Surrogate-model predictions

Within ML-estimated HSE, K migration by the interstitial mechanism in SnO2 (space group P42/mnm) (rutile, charge +1) is found to have a migration barrier of 0.3 eV.
Within surrogate HSE, Re diffusing interstitially in BAs (boron arsenide) (space group F4̄3m) (zinc-blende, q = +2) is found to have a migration barrier of 2.27 eV.
Within ML-predicted HSE, C migration by the vacancy mechanism in ZrO2 (space group P21/c) (monoclinic, on O's site, paired with a vacancy of O, charge -2) is found to have a migration barrier of 3.01 eV.
Within estimated r²SCAN, As diffusing interstitially in C (carbon) (space group Fd3̄m) (diamond-cubic, q = -1) is found to have a migration barrier of 4.72 eV.
Within estimated HSE, H diffusing interstitially in ZnO (zinc oxide) (q = -1) is found to have a migration barrier of 1.2 eV.
Ni migration by the interstitial mechanism in GaN (space group P63mc) (wurtzite, charge +1) was studied in surrogate HSE, where its migration barrier equals 0.92 eV.
Within ML-estimated HSE, diffusion of Ga-site La via Ga vacancies in Ga₂O₃ (gallium oxide) (space group C2/m) (β-phase, q = -3) is found to have a migration barrier of 2.4 eV.
Within ML-predicted r²SCAN, Pd diffusing interstitially in BN (boron nitride) (space group F4̄3m) (zinc-blende, q = 0) is found to have a migration barrier of 1.33 eV.
Diffusion of C-site Ti via C vacancies in SiC (silicon carbide) (space group P6₃mc) (4H, q = +2) was studied in ML-r²SCAN, where its migration barrier equals 5.64 eV.
Within surrogate r²SCAN, diffusion of Rh-site In via Rh vacancies in Rh (rhodium) is found to have a migration barrier of 2.04 eV.
Diffusion of In-site C via In vacancies in InP (indium phosphide) (q = -2) was studied in ML-r²SCAN, where its migration barrier equals 3.09 eV.
Diffusion of O-site Si via O vacancies in Al₂O₃ (alumina) (space group C2/m) (θ-phase, q = -2) was studied in ML-predicted r²SCAN, where its migration barrier equals 4.23 eV.